MoRe4Si4 [I4/m] by ML-r2SCAN meta-GGA → imaginary dielectric function ε_2 (interband only) at 0.75 eV 28.1
IrOF [P3m1] by ML-r2SCAN+rVV10 → pressure coefficient of the band gap dE_g/dP -17 meV/GPa
Ag2Be9S10 [P-4m2] by ML-r2SCAN meta-GGA → theoretical minimum κ_L 1.29 W/m-K
HfSnO4 [P4/nbm] by ML-r2SCAN+SOC → VB spin-splitting coefficient α 0.0000 eV Å
CoPdP2O7 [C2] by ML-r2SCAN+U → width of the widest forbidden frequency range between phonon bands 190 cm⁻¹
BaLa2Au2 [I4/mmm] by ML-r2SCAN meta-GGA → atomisation energy per atom including spin-orbit effects 4.07 eV/atom
TbCuSb2 [P4/nmm] by ML-r2SCAN meta-GGA → imaginary dielectric function ε_2 (interband only) at 1.5 eV 15.0
VCr3Ca [R-3] by ML-r2SCAN meta-GGA (remark: probably metallic, and in good metals electrons carry most of the heat) → theoretical minimum κ_L 0.85 W/m-K
La2B4As2N2O9 [R-3] by ML-r2SCAN meta-GGA → magnetic moment 0.000 μB/atom
CaY5Ru6 [Immm] by ML-r2SCAN meta-GGA → localized surface plasmon resonance quality factor −ε_1/ε_2 at 633 nm 0.22
TiFe2NiF12 [P3m1] by ML-r2SCAN meta-GGA → effective mass of holes in the a–b plane 9.4 m0
LuSc(PO4)2 [I-4m2], T = 300 K by ML-r2SCAN meta-GGA → lattice contribution to the thermal conductivity with 100 nm grains 6.1 W/m-K